Machine-learning estimates (not simulated directly):

## SrLaAl3O7 in Cmm2
ML-r2SCAN, quasi-harmonic to first order results
average linear CTE at 300 K (r2SCAN): 6.8 ppm/K

## C17H18FeO in P1
ML-r2SCAN results
direction-averaged coefficient of linear thermal expansion (CLTE) at 300 K: 22.4 ppm/K

## Ga14Sb3C6N3 in P6_3mc
ML-r2SCAN results
direction-averaged coefficient of linear thermal expansion (CLTE) at 300 K: 6.4 ppm/K

## FeAlB in Pmma
ML-r2SCAN results
direction-averaged coefficient of linear thermal expansion (CLTE) at 300 K: 8.4 ppm/K

## BaGdO in P4/nmm
ML-r2SCAN results
direction-averaged coefficient of linear thermal expansion (CLTE) at 300 K: 14.5 ppm/K

## TaPd3 in Pm-3m
ML-r2SCAN results
direction-averaged coefficient of linear thermal expansion (CLTE) at 300 K: 10.6 ppm/K

## Fe2BiO in P2_1/m
ML-r2SCAN, quasi-harmonic to first order results
average linear CTE at 300 K (r2SCAN): 15.3 ppm/K

## V5O4 in C2/m
ML-r2SCAN results
direction-averaged coefficient of linear thermal expansion (CLTE) at 300 K: 8.2 ppm/K

## ZrScGaO5 in P2_1/c
ML-r2SCAN results
direction-averaged coefficient of linear thermal expansion (CLTE) at 300 K: 4.5 ppm/K

## Hf3TaB4 in Pm
ML-r2SCAN results
direction-averaged coefficient of linear thermal expansion (CLTE) at 300 K: 5.7 ppm/K

## HfAl in I4_1md
ML-r2SCAN results
direction-averaged coefficient of linear thermal expansion (CLTE) at 300 K: 7.8 ppm/K

## Hf16Ga12Se3S in Pm-3m
ML-r2SCAN results
direction-averaged coefficient of linear thermal expansion (CLTE) at 300 K: 9.6 ppm/K

## Dy6ThFe4Sb20Rh6 in I-43d
ML-r2SCAN, quasi-harmonic to first order results
average linear CTE at 300 K (r2SCAN): 12.3 ppm/K

## KHgP3O9 in P2_1/c
ML-r2SCAN results
direction-averaged coefficient of linear thermal expansion (CLTE) at 300 K: 13.6 ppm/K

## Ce3Au3P4 in I-43d
ML-r2SCAN, quasi-harmonic to first order results
average linear CTE at 300 K (r2SCAN): 14.4 ppm/K

## SrLi24Lu2Ti3O22 in C2/c
ML-r2SCAN results
direction-averaged coefficient of linear thermal expansion (CLTE) at 300 K: 15.3 ppm/K